Neural-network predictions for real and hypothetical materials (not simulated directly):

With ML-r2SCAN+rVV10, we obtain for the Ag(001)/GeO2(0001) (quartz type) interface (remark: this method failed a lab check) an interfacial cleavage energy of 0.5 J/m². With ML-r2SCAN+rVV10, we obtain for the W(110)/fluorite-type CoSi2(110) interface (remark: this method failed a lab check) an interfacial cleavage energy of 4.9 J/m². Calculations on the Ta(110)/fluorite-type BaF2(111) interface with ML-r2SCAN+rVV10 (remark: this method failed a lab check) yield an interfacial cleavage energy of 0.7 J/m². With ML-r2SCAN+rVV10, we obtain for the Ir(001)/CuAl2-type W2B(101) interface (remark: this method failed a lab check) an interfacial cleavage energy of 6.0 J/m². Calculations on the Cd(0001)/anti-CdI2-type Nb2C(0001) interface with ML-r2SCAN+rVV10 (remark: this method failed a lab check) yield an interfacial cleavage energy of 2.9 J/m². Calculations on the Cu(001)/Nb-terminated aluminium diboride-type NbB2(0001) interface with ML-r2SCAN+rVV10 (remark: this method failed a lab check) yield an interfacial cleavage energy of 4.3 J/m². Calculations on Pd(001) on NiSi2(110) (fluorite structure) with ML-r2SCAN+rVV10 (remark: this method failed a lab check) yield an interfacial cleavage energy of 4.3 J/m². With ML-r2SCAN+rVV10, we obtain for the Sn(100)/B-terminated aluminium diboride-type ZrB2(0001) interface (remark: this method failed a lab check) an interfacial cleavage energy of 2.4 J/m². Calculations on the Hf(0001)/β-YF3-type YF3(001) interface with ML-r2SCAN+rVV10 (remark: this method failed a lab check) yield an interfacial cleavage energy of 1.2 J/m². Calculations on Nb(110) on NbN(001) (rock salt structure) with ML-r2SCAN+rVV10 (remark: this method failed a lab check) yield an interfacial cleavage energy of 3.2 J/m². Calculations on the Rh(111)/TaN(11−20) (ε-TaN type) interface with ML-r2SCAN+rVV10 (remark: this method failed a lab check) yield an interfacial cleavage energy of 3.0 J/m². Calculations on the TiAl(101)/rutile-type SnO2(101) interface with ML-r2SCAN+rVV10 (remark: this method failed a lab check) yield an interfacial cleavage energy of 4.1 J/m². Calculations on the Na(110)/scheelite-type CaWO4(001) interface with ML-r2SCAN+rVV10 (remark: this method failed a lab check) yield an interfacial cleavage energy of 0.5 J/m². With ML-r2SCAN+rVV10, we obtain for the TiN(001)/B-terminated rhenium diboride-type ReB2(0001) interface (remark: this method failed a lab check) an interfacial cleavage energy of 1.8 J/m². With ML-r2SCAN+rVV10, we obtain for the Bi(0001)/scheelite-type SrMoO4(112) interface (remark: this method failed a lab check) an interfacial cleavage energy of 0.3 J/m². With ML-r2SCAN+rVV10, we obtain for the Sn(100)/litharge-type PbO(001) interface (remark: this method failed a lab check) an interfacial cleavage energy of 0.4 J/m².